Compound  Symmetry  Theory  Energy distance to the next-lowest conduction band with the same spin orientation [eV]
Ac2MgVO6  R-3  ML-r2SCAN+U  0.01
Rb2NaPu3O12  R-3m  ML-r²SCAN  0.09
monoclinic CaAcFeMoO$_6$  Pc, #7  ML-r2SCAN+U  0.01
K2OsO3  P63/m  ML-r²SCAN  0.01